Values estimated by a neural network for known or invented materials (not calculations)

ML-r2SCAN+U shifted to the HSE06 gap run on La2InGaO6 (P212121, #19) finished: onset of direct absorption at 1 per μm = 5.03 eV